Surrogate-model predictions for real and hypothetical materials:

- SrLaNaSeS2 [Cmcm]: ML-r2SCAN+rVV10 (remark: without LO-TO splitting) highest Γ-point phonon frequency 277 cm-1
- Cr2MoO6 [Pbcn]: ML-r2SCAN+U (remark: without LO-TO splitting) highest Γ-point phonon frequency 837 cm-1
- C30H48O2 [P-1]: ML-r2SCANh (remark: without LO-TO splitting) highest Γ-point phonon frequency 3213 cm-1
- Ag2CuAlF6 [C2/m]: ML-DFT-r2SCAN (remark: without LO-TO splitting) highest Γ-point phonon frequency 618 cm-1
- FeTiSnO6 [P4_2nm]: ML-r2SCAN+U (remark: without LO-TO splitting) highest Γ-point phonon frequency 769 cm-1
- SrCr8Cu2P7 [I4/mmm]: ML-PBEsol+U (remark: without LO-TO splitting) highest Γ-point phonon frequency 408 cm-1
- AgGd2RuO6 [R3]: ML-DFT-r2SCAN (remark: without LO-TO splitting) highest Γ-point phonon frequency 653 cm-1
- MgAlV2InSiS8 [C2]: ML-DFT-r2SCAN (remark: without LO-TO splitting) highest Γ-point phonon frequency 501 cm-1
- Zr7Al4CuGe14Au7 [R3m]: ML-DFT-r2SCAN (remark: without LO-TO splitting) highest Γ-point phonon frequency 297 cm-1
- Sr2La5Ta4N13 [P-4n2]: ML-DFT-r2SCAN (remark: without LO-TO splitting) highest Γ-point phonon frequency 868 cm-1
- Si2Sn3GeSe12 [Immm]: ML-DFT-r2SCAN (remark: without LO-TO splitting) highest Γ-point phonon frequency 444 cm-1
- K2NaNiF6 [I4/mmm]: ML-r2SCAN+U (remark: without LO-TO splitting) highest Γ-point phonon frequency 625 cm-1